# Predictions of a model fitted to DFT (not calculations)

With ML-r²SCAN+rVV10, we obtain for K2HgHfSe4 [P2/m] a valence-band hole effective mass of 0.64 m₀.
With ML-DFT (r2SCAN), we obtain for the W2OsN(0001) surface [P63/mmc] a γ_surf of 2.53 J/m².
With ML-DFT (r2SCAN), we obtain for a-Ge0.44Te0.34Si0.22 (remark: a learned potential made the glass) a zero-frequency dielectric constant of 20.1.
With ML-HSE06 with spin–orbit coupling, we obtain for the AlAs0.625P0.375–Al0.75Ga0.25Sb heterointerface, (001) orientation, at the in-plane lattice constant of In0.77Ga0.23P (remark: this method failed a lab check) a valence band offset (first layer relative to the second layer) of -1.24 eV.
Calculations on La2Au12Si7 [P-3] with ML-DFT (r2SCAN) yield a bulk modulus of 119 GPa.
Calculations on W(110) deposited on BaO-terminated cubic perovskite-structured BaZrO3(001) with ML-r²SCAN+rVV10 (remark: this method failed a lab check) yield an interfacial cleavage energy of 1.01 J/m².
Calculations on the GaAs–In0.4375Al0.5625As0.125Sb0.875 heterointerface, (001) orientation, at the in-plane lattice constant of In0.1875Ga0.8125P with ML-HSE06 with spin–orbit coupling (remark: this method failed a lab check) yield a conduction band offset (second layer relative to the first layer) of -0.29 eV.
Calculations on Ca3ScAg4Ir8 [P4/mmm] with ML-DFT (r2SCAN) yield a resistivity ρ at 300 K of 23.9 μΩ-cm.
With ML-r²SCAN+rVV10, we obtain for the (001) surface of Na2HgSnS4 [I-4] an ionisation energy of 5.69 eV.
Calculations on the (10-10) surface of TcPt2 [P63/mmc] with ML-DFT (r2SCAN) yield a γ_surf of 2.15 J/m².
Calculations on CeMoO4Br [Pc] with ML-r²SCAN+U yield a conduction-band effective mass of 4.5 m₀.
Calculations on amorphous Si90B10 oxynitride with 10% N with ML-DFT (r2SCAN) (remark: a learned potential made the glass) yield a zero-frequency dielectric constant of 4.05.